Estimates for ideal, clean interfaces

At the ML-r2SCAN+rVV10 level, W(110)/anti-rutile-structured Ti2N(101) (remark: this method has passed no lab check, and failed one on pairs that react) shows a work of interfacial separation per unit area of 3.72 J/m^2. According to ML-r2SCAN+rVV10, TiN(001)/ruthenium diboride-structured OsB2(210) (remark: this method has passed no lab check, and failed one on pairs that react) has a work of interfacial separation per unit area of 1.72 J/m^2. At the ML-r2SCAN+rVV10 level, P21/c NdS2(100) on I41/amd BaCu2O2(001) shows an interface separation energy of 1.31 J/m^2. According to ML-r2SCAN+rVV10, rhombohedral LiPb(11-20) grown on TiSi2(021) [Cmcm] has an interface separation energy of 1.32 J/m^2. According to ML-r2SCAN+rVV10, delafossite PtCoO2(0001) grown on bcc Na(110) has an interface separation energy of 3.5 J/m^2. According to ML-r2SCAN+rVV10, tetragonal TlSe(100) grown on cubic InP(111)B has an interface separation energy of 0.89 J/m^2. At the ML-r2SCAN+rVV10 level, rock-salt PaN(100) grown on hexagonal Be(0001) shows an interface separation energy of 2.24 J/m^2. At the ML-r2SCAN+rVV10 level, rhombohedral PdCoO2(01-15) grown on fcc Pd(111) shows an interface separation energy of 2.64 J/m^2. At the ML-r2SCAN+rVV10 level, bcc V(100) grown on cubic V3Sn(100) shows an interface separation energy of 4.43 J/m^2. According to ML-r2SCAN+rVV10, fcc Pb(111) grown on cubic LaNi2(111) has an interface separation energy of 2.04 J/m^2. At the ML-r2SCAN+rVV10 level, Cmcm ScGe(010) on F-43m CdS(110) (remark: this method failed a lab check: work of separation) shows an interface separation energy of 1.29 J/m^2. According to ML-r2SCAN+rVV10, P21/m Ir4Si5(001) on Ibam SiSe2(010) (remark: this method failed a lab check: work of separation) has an interface separation energy of 0.53 J/m^2. According to ML-r2SCAN+rVV10, tetragonal ZnF2(100) grown on tetragonal Ba3In2O6(001) has an interface separation energy of 0.72 J/m^2. At the ML-r2SCAN+rVV10 level, Im-3m Nb(100) on I41md NbAs(001) shows an interface separation energy of 4.67 J/m^2. At the ML-r2SCAN+rVV10 level, fluorite-type NiSi2(111) grown on cubic SrHg(111) shows an interface separation energy of 1.66 J/m^2. At the ML-r2SCAN+rVV10 level, bcc Nb(110) grown on monoclinic Nb6C5(11-1) shows an interface separation energy of 4.41 J/m^2. At the ML-r2SCAN+rVV10 level, orthorhombic Co2Si(100) grown on hexagonal LaGa2(0001) shows an interface separation energy of 3.32 J/m^2. According to ML-r2SCAN+rVV10, Fm-3m NbC(100) on Cmcm FeAl6(001) has an interface separation energy of 2.02 J/m^2. At the ML-r2SCAN+rVV10 level, P63/mmc Tb(10-11) on Cmcm Zr3AlN(021) shows an interface separation energy of 2.94 J/m^2. According to ML-r2SCAN+rVV10, face-centered cubic Ag(111) grown on hexagonal Si3N4(0001) (remark: this method failed a lab check: work of separation) has an interface separation energy of 1.45 J/m^2. At the ML-r2SCAN+rVV10 level, tetragonal Cu2CdSnS4(001) grown on tetragonal SrMoO4(001) shows an interface separation energy of 0.51 J/m^2. According to ML-r2SCAN+rVV10, marcasite-type CuSe2(001) grown on cubic MgAg(100) has an interface separation energy of 2.52 J/m^2. According to ML-r2SCAN+rVV10, cubic YH2(111) grown on rhombohedral Ga3PO7(11-20) (remark: this method failed a lab check: work of separation) has an interface separation energy of 2.57 J/m^2. According to ML-r2SCAN+rVV10, P4/nmm ThOS(001) on P4mm BaTiO3(100) has an interface separation energy of 0.98 J/m^2. At the ML-r2SCAN+rVV10 level, cubic MgAu(100) grown on monoclinic Ta2Se3(10-1) shows an interface separation energy of 1.11 J/m^2. According to ML-r2SCAN+rVV10, Fm-3m TiN(100) on Cmcm ScGe(111) has an interface separation energy of 1.17 J/m^2. At the ML-r2SCAN+rVV10 level, tetragonal Zr3Si(110) grown on hexagonal ZnO(10-10) (remark: this method failed a lab check: work of separation) shows an interface separation energy of 3.38 J/m^2. At the ML-r2SCAN+rVV10 level, α-Ta(100) grown on tetragonal AlInP2(100) [zincblende (110)] (remark: this method failed a lab check: work of separation) shows an interface separation energy of 3.45 J/m^2. At the ML-r2SCAN+rVV10 level, tetragonal MoO2(100) grown on cubic Na2S(110) (remark: this method failed a lab check: work of separation) shows an interface separation energy of 0.57 J/m^2. According to ML-r2SCAN+rVV10, V(110)/B-terminated aluminium diboride-structured TaB2(0001) (remark: this method has passed no lab check, and failed one on pairs that react) has a work of interfacial separation per unit area of 5.68 J/m^2. At the ML-r2SCAN+rVV10 level, Pm-3m CoAl(100) on P63/mmc Ru2B3(10-12) shows an interface separation energy of 5.53 J/m^2. At the ML-r2SCAN+rVV10 level, cubic ZrC(100) grown on cubic LaPb3(100) shows an interface separation energy of 1.49 J/m^2.